The numbers that follow are not calculations or measurements: all are machine-learned estimates of what the specified method would give. Some random noise has been added.

When In(101) on LiF(110) (rock salt structure) with 7.5 C atoms per square nanometre trapped beneath the film (remark: not checked against measurements) is treated with surrogate r2SCAN, the relaxed adhesion energy (work per area to split the interface, minimized over which surface keeps the impurity) is 0.2 J/m².
Our surrogate r2SCAN+rVV10 estimate of the work of separation for Ru(0001) bonded to rock salt-type MgO(110) with B at 7.2 atoms per nm² in between (remark: this method failed a lab check: a work of adhesion's change between two substrates) is about 3.5 J/m2.
In the case of interstitial O at an interface site in the Mo3Si/SiGe(110) stack (remark: an idealized interface), the bulk-to-interface segregation energy from surrogate r2SCAN is -0.49 eV.
We report the surrogate r2SCAN separation energy per unit area (after relaxation, impurity kept on the side that minimizes the energy) for Bi(0001) deposited over an amount of Mn equivalent to 1.57 ML on fluorite-type CoSi2(110) (remark: not checked against measurements) as 0.9 J/m2.
Going by surrogate r2SCAN, the dopant segregation energy (positive if the dopant prefers the semiconductor interior to every interface site) for one Ag atom in an interstitial position at the boundary between Ge(110) and a film of NiSi (remark: an idealized interface) should be -2.6 eV.
System: the 1NN complex of a substitutional Sn atom with an interstitial Au atom in Ge (Fd-3m); functional: surrogate HSE06; binding energy (energy released when two neutral defects form a neutral pair): 0.3 eV.
The neutral-pair binding energy that surrogate HSE06 assigns to the Hf_i defect as a nearest neighbour of the P-on-C substitution in SiC (F-43m) is about 0.8 eV.
Property: binding energy; system: Bi at a site normally held by Ge directly beside Se substituting for Ge in germanium (remark: all defects neutral); surrogate HSE06 value: about 0.9 eV.
For a system consisting of a substitutional Ga atom at the boundary between Ge(111) and a film of Sc (hcp) (remark: an idealized interface), the surrogate r2SCAN segregation energy (energy change on moving the dopant from inside the semiconductor to its most stable interface site) is -0.15 eV.
The surrogate r2SCAN number for the best-site segregation energy (interface minus semiconductor interior) of the Pd3P/SiGe(001) heterointerface hosting a substitutional Ga atom (remark: an idealized interface) is -0.6 eV.
System: substitutional C on the Ge site at the plane of contact between ScGe and Ge(111) (remark: an idealized interface); functional: surrogate r2SCAN; bulk-to-interface transfer energy (dopant energy at the best interface site minus that in the semiconductor): -0.9 eV.
Using surrogate HSE06, we find that the binding energy (separated minus paired, all defects neutral) for a substitutional La atom in the first coordination shell of Al occupying one Ge site in Ge is 0.59 eV.
Within the surrogate r2SCAN+rVV10 approximation, the work of separation for the Cd(0001)/anti-rutile-type Ti2N(110) interface after the addition of H at an areal density of 13.1 nm^-2 (remark: this method has passed no lab check, and failed one on pairs that react) takes the value 1.16 J/m².
For the segregation energy (negative when the best interface site is more stable than a site inside the semiconductor) of the B_i defect at the boundary between Si(111) and a film of YGe (remark: an idealized interface), surrogate r2SCAN yields about -3.5 eV.
Surrogate HSE06 | a pair of adjacent defects in Si comprising Zr occupying one Si site and substitutional Ba on the Si site | complex binding energy (sum of the two neutral formation energies minus that of the neutral pair) | 2.50 eV
The table lists the surrogate r2SCAN segregation energy for the amorphous Sc0.9Si0.1O1.55/Ge(001) interface with one Cl atom in an interstitial position (remark: an idealized interface; a learned potential made the glass) as about -2.9 eV.
When the Ag(111)/B-type pentoxide-type Nb2O5(111) stack with a sheet density of 6.9e14 O atoms per cm² between the layers (remark: not checked against measurements) is treated with surrogate r2SCAN, the relaxed separation work is 1.11 J/m2.
The value we adopt for the surrogate r2SCAN segregation energy per dopant atom of the HfGe (FeB type)/Si(111) interface with the Mn_i defect (remark: an idealized interface) is about -3.24 eV.
